Formula & Method & Unrelaxed work of separation W$_{sep}$ [J m-2] \\
\hline
ML MoSSe (Se side down) contacted by Ir(111) & ML-r2SCAN+rVV10 & 1.17 \\
ML HfS$_2$ contacted by Sb(0001) & ML-r2SCAN+rVV10 & 0.25 \\
ML PtS$_2$ contacted by 1T-TaS$_2$ & ML-r2SCAN+rVV10 & 0.28 \\
monolayer WSi2N4 on Ru(10-11) & ML-r2SCAN+rVV10 & 0.61 \\
monolayer α-In2Se3 (octahedral In down) on CoSi2(111) & ML-r2SCAN+rVV10 & 1.21 \\
monolayer MoSSe (Se side down) on PdTe2 & ML-r2SCAN+rVV10 & 0.30 \\
ML HfSe$_2$ contacted by NiTe$_2$ & ML-r2SCAN+rVV10 & 0.28 \\
monolayer MoSSe (Se side down) on In(101) & ML-r2SCAN+rVV10 & 0.44 \\
ML phosphorene contacted by Al(111) & ML-r2SCAN+rVV10 & 0.70 \\
monolayer PtS2 on TaSe2 & ML-r2SCAN+rVV10 & 0.30 \\
ML BiOCl contacted by CoSi$_2$(110) & ML-r2SCAN+rVV10 & 0.27 \\
ML GeS contacted by Ni(111) & ML-r2SCAN+rVV10 & 2.14 \\